Output of a DFT surrogate (not calculations)

Gd2Sc5V10Bi3O40 (space group P-1, #2) was studied in ML-r2SCAN shifted to the HSE06 gap + spin-orbit coupling, where its onset of direct absorption at 1 per μm equals 4.0 eV.

BaSO4(001) with an Au(001) overlayer was studied in ML-r2SCAN+rVV10 (remark: this method failed a lab check), where its work of adhesion (at most twice the metal's surface energy) equals 0.45 J/m².

Y4N2Te3 (space group Pnma, #62) (300 K) was studied in ML-r2SCAN+rVV10, where its frequency below which heat is carried (90%) equals 212 cm-1.

Within ML-r2SCAN+U, K3Fe2F7 (space group C2, #5) is found to have a highest phonon frequency of 505 cm-1.

Within ML-r²SCAN, Ni2Se3S (space group Pm) is found to have a Debye temperature of the mean phonon frequency of 347 K.

Within ML-r²SCAN, Ti2PdIr (space group Cmmm, #65) is found to have a Poisson ratio of 0.33.

A neutral iridium vacancy defect in Si6P6Ir11Ru11 (space group Pmmn, #59) was studied in ML-r²SCAN, where its change of the net moment by a vacancy equals 0.00 μB.

Within ML-r2SCAN+rVV10, the LaGa2(0001) (P6/mmm)/Ir2Si(001) (Pnma) interface is found to have a contact potential of -1.4 eV.